Q: What does ML-r2SCAN give for Sr2Bi3Ge (Imm2)?
A: The real part of the dielectric function at 633 nm is 0.